ML estimates for real and hypothetical materials (not first-principles results).

We ran ML-r2SCAN+rVV10 on Sn2Be2Te5PSe3 in R3m and found that its E_form is -0.28 eV per atom.